# Approximate values from a learned model for real and hypothetical materials (not first-principles results)

## Sc2Pd9Sn (P4/mmm)
ML-DFT-r2SCAN results
ε2 at 633 nm: 28.2

## Hf2MgZnAu2 (P213)
ML-DFT-r2SCAN results
ε2 at 633 nm: 20.6

## Al2Ga5Fe2Ni2Ge6Pd8 (R3m)
ML-DFT-r2SCAN results
ε2 at 633 nm: 18.2

## Sm2Rh3P5 (Ibam, orthorhombic)
ML-DFT-r2SCAN results
ε2 at 633 nm: 15.8

## Sc15In9Tc6Ge2 (P2/c)
ML-DFT-r2SCAN results
ε2 at 633 nm: 20.7

## LuOsB4 (Pbam)
ML-DFT-r2SCAN results
ε2 at 633 nm: 11.0

## PtAg2Au9 (P4/mmm, tetragonal)
ML-DFT-r2SCAN results
ε2 at 633 nm: 8.9

## Cu2TiCd (Fm-3m, cubic)
ML-DFT-r2SCAN results
ε2 at 633 nm: 12.2

## Ca16Mg4Ni3O (P4/m, tetragonal)
ML-DFT-r2SCAN results
ε2 at 633 nm: 8.0

## Y12Mn8Zn5In25 (P4/mmm, tetragonal)
ML-DFT-r2SCAN results
ε2 at 633 nm: 23.4

## Y4PaSe3 (I4/mmm)
ML-DFT-r2SCAN results
ε2 at 633 nm: 11.1

## YHfPd2P2 (P63/mmc, hexagonal)
ML-DFT-r2SCAN results
ε2 at 633 nm: 13.0

## BaMoMg2 (R-3m, rhombohedral)
ML-DFT-r2SCAN results
ε2 at 633 nm: 17.0

## Zn3InSb2 (P4/mmm, tetragonal)
ML-DFT-r2SCAN results
ε2 at 633 nm: 35.3

## Yb6NiAg5 (P2/m, monoclinic)
ML-DFT-r2SCAN results
ε2 at 633 nm: 11.4

## ZnAlGa4 (P21/m)
ML-DFT-r2SCAN results
ε2 at 633 nm: 28.4

## HfZr2NbN4 (P2/m, monoclinic)
ML-DFT-r2SCAN results
ε2 at 633 nm: 5.7

## YCoIr3 (R3m, rhombohedral)
ML-DFT-r2SCAN results
ε2 at 633 nm: 33.2

## Mg8Ru2Ta3 (Cmmm, orthorhombic)
ML-DFT-r2SCAN results
ε2 at 633 nm: 22.7

## CrSiSe2F (P4/mmm, tetragonal)
ML-DFT-r2SCAN results
ε2 at 633 nm: 5.5

## ZrPdIn (P-62m, hexagonal)
ML-DFT-r2SCAN results
ε2 at 633 nm: 27.0

## Ba6La2NiRh (Fm-3m, cubic)
ML-DFT-r2SCAN results
ε2 at 633 nm: 12.6

## Ca2Zr9ScCu2Sb4As2 (Cmmm, orthorhombic)
ML-DFT-r2SCAN results
ε2 at 633 nm: 14.1

## Y5SbSe5 (Cmc21, orthorhombic)
ML-DFT-r2SCAN results
ε2 at 633 nm: 2.3

## YZnTl (P63/mmc, hexagonal)
ML-DFT-r2SCAN results
ε2 at 633 nm: 16.7

## Pd3NiSn4 (Pm, monoclinic)
ML-DFT-r2SCAN results
ε2 at 633 nm: 23.5

## V4SbGaC2 (I-4m2, tetragonal)
ML-DFT-r2SCAN results
ε2 at 633 nm: 20.7

## Ba2Pd6SnB (R-3m)
ML-DFT-r2SCAN results
ε2 at 633 nm: 16.1

## Ga5Ir2 (P63/mmc, hexagonal)
ML-DFT-r2SCAN results
ε2 at 633 nm: 19.8

## La3Mg7Ga4 (C2/m, monoclinic)
ML-DFT-r2SCAN results
ε2 at 633 nm: 23.1

## Ba2PdCu2 (R-3m)
ML-r²SCAN+rVV10 results
ε2 at 633 nm: 9.4

## ZnSn2Ir3Rh3 (Immm)
ML-DFT-r2SCAN results
ε2 at 633 nm: 28.5